# Surrogate-model predictions for real and hypothetical materials

| crystal | functional | remark | electron tunneling barrier [eV] |
|---|---|---|---|
| a-Ca2Ga2O5/GaN | ML-r2SCAN with hybrid band edges | a learned potential made the glass; this method failed a lab check | 0.88 |
| a-Hf0.7Ge0.3O1.45N0.36/GaN | ML-r2SCAN with hybrid band edges | a learned potential made the glass; this method failed a lab check | 1.39 |